Learned estimates of DFT results for known or invented materials:

carbon (P6₃/mmc, no. 194), dilute Zn_C; ML-r2SCAN+rVV10; ΔH_sol (elemental solute reference) 5.18 eV
tin (I4/mmm, no. 139), single copper impurity atom; ML-r2SCAN meta-GGA; ΔH_sol (elemental solute reference) 0.80 eV
titanium (P6₃/mmc, no. 194), single nickel impurity atom; ML-r2SCAN meta-GGA; ΔH_sol (elemental solute reference) 0.26 eV
P (Cmce), dilute Ni solute; ML-r2SCAN+rVV10; ΔH_sol (elemental solute reference) 0.77 eV
calcium (P6₃/mmc, no. 194), single palladium impurity atom; ML-r2SCAN meta-GGA; ΔH_sol (elemental solute reference) -0.77 eV
fcc copper, single silver impurity atom; ML-r2SCAN meta-GGA; ΔH_sol (elemental solute reference) 0.61 eV
A15 tungsten, single silver impurity atom; ML-r2SCAN meta-GGA; ΔH_sol (elemental solute reference) 2.36 eV
molybdenum (Im3̄m, no. 229), single iridium impurity atom; ML-r2SCAN meta-GGA; ΔH_sol (elemental solute reference) 0.34 eV